Machine-learning estimates, not calculations

Task: estimate the ML-predicted r²SCAN+rVV10 result for CaGeN2 (100) grown on ZnWO4 (110).
Answer: ideal work of separation 2.95 J/m²

Q: What does ML-predicted r²SCAN+rVV10 give for ThTe (110) grown on ZrRh3 (111)?
A: The ideal work of separation is 3.14 J/m².

Q: What does ML-predicted r²SCAN+rVV10 give for CdBr2 (0001) grown on hexagonal GaN (10-10)?
A: The ideal work of separation is 0.3 J/m².

Task: estimate the ML-predicted r²SCAN+rVV10 result for PrH2 (111) grown on NbTe4 (100).
Answer: ideal work of separation 1.25 J/m²

Q: What does ML-predicted r²SCAN+rVV10 give for R-3m B13C2(0001) on C2/c Nb2O5(100) (remark: this method failed a lab check: work of separation)?
A: The ideal work of separation is 3.01 J/m².

Task: estimate the ML-predicted r²SCAN+rVV10 result for YZn (110) grown on Mo3Ge (100).
Answer: ideal work of separation 3.19 J/m²

Task: estimate the ML-predicted r²SCAN+rVV10 result for MnPt (110) grown on Co2B (110).
Answer: ideal work of separation 3.86 J/m²

Q: What does ML-predicted r²SCAN+rVV10 give for ZnCO3 (10-14) grown on Ca2Si (001)?
A: The ideal work of separation is 1.5 J/m².

Task: estimate the ML-predicted r²SCAN+rVV10 result for Pd2Ge (10-10) grown on BiO2 (11-1) (remark: this method failed a lab check: work of separation).
Answer: ideal work of separation 1.83 J/m²

Task: estimate the ML-predicted r²SCAN+rVV10 result for TiO2 (110) [P42/mnm] grown on Ba2ZrO4 (110).
Answer: ideal work of separation 1.58 J/m²

Task: estimate the ML-predicted r²SCAN+rVV10 result for NbAs (001) grown on TiB (001).
Answer: ideal work of separation 4.26 J/m²

Task: estimate the ML-predicted r²SCAN+rVV10 result for the Pt (111)/Sr-terminated SrHfO3 (010) (orthorhombic perovskite type) interface (remark: this method failed a lab check: a work of adhesion's change between two substrates).
Answer: ideal work of separation 1.18 J/m²

Q: What does ML-predicted r²SCAN+rVV10 give for Cu3Ge (100) grown on Ti3AlC (111)?
A: The ideal work of separation is 3.39 J/m².

Task: estimate the ML-predicted r²SCAN+rVV10 result for P63/mmc Ti(0001) on Cmcm ZrGe2(001).
Answer: ideal work of separation 3.68 J/m²

Task: estimate the ML-predicted r²SCAN+rVV10 result for Im-3m W(110) on P-3m1 Nd2O2Se(0001) (remark: this method failed a lab check: work of separation).
Answer: ideal work of separation 1.72 J/m²

Task: estimate the ML-predicted r²SCAN+rVV10 result for NbGa3 (112) grown on LaBO3 (100) (remark: this method failed a lab check: work of separation).
Answer: ideal work of separation 1.04 J/m²